| compound | theory | remark | result |
|---|---|---|---|
| melt-quenched amorphous SiO$_2$-Ta$_2$O$_5$-La$_2$O$_3$ (27.7 mol% Ta$_2$O$_5$ and 7.4 mol% La$_2$O$_3$, balance SiO$_2$) | ML-HSE06 | a learned potential made the glass | predicted gap with tail states 5.12 eV |
| melt-quenched amorphous Ta$_2$O$_5$/La$_2$O$_3$-doped SiO$_2$ (12.3 mol% Ta$_2$O$_5$ and 11.1 mol% La$_2$O$_3$) | ML-HSE06 | a learned potential made the glass | predicted gap with tail states 5.37 eV |
| melt-quenched amorphous Te$_{67}$Sb$_{13}$Se$_{12}$Ge$_8$ | ML-r2SCAN+D3 | a learned potential made the glass | predicted gap without tail states 0.95 eV |
| melt-quenched amorphous Mg$_{0.59}$Si$_{0.41}$O$_{1.27}$N$_{0.1}$ | ML-HSE06 | a learned potential made the glass | predicted gap with tail states 4.61 eV |
| melt-quenched amorphous Te$_{53}$Ge$_{18}$S$_{16}$Si$_{13}$ | ML-r2SCAN+D3 | a learned potential made the glass | predicted gap without tail states 1.18 eV |
| amorphous Si85Sc15 oxynitride with 12% N | ML-r2SCAN | a learned potential made the glass | predicted gap with tail states 3.67 eV |
| melt-quenched amorphous Se$_{53}$Ge$_{38}$Si$_9$ | ML-r2SCAN+D3 | a learned potential made the glass | predicted gap without tail states 1.63 eV |
| melt-quenched amorphous S$_{73}$As$_{27}$ | ML-HSE06 | a learned potential made the glass | predicted gap without tail states 2.82 eV |
| melt-quenched amorphous S$_{45}$Ge$_{33}$As$_{22}$ | ML-r2SCAN+D3 | a learned potential made the glass | predicted gap without tail states 1.68 eV |
| amorphous As23Te15Se53S9 | ML-r2SCAN+D3 | a learned potential made the glass | predicted gap without tail states 1.44 eV |
| melt-quenched amorphous As$_{78}$Se$_{19}$Ge$_3$ | ML-HSE06 | a learned potential made the glass | predicted gap without tail states 1.78 eV |
| amorphous Si95Sr5 oxynitride with 36% N | ML-HSE06 | a learned potential made the glass | predicted gap with tail states 4.43 eV |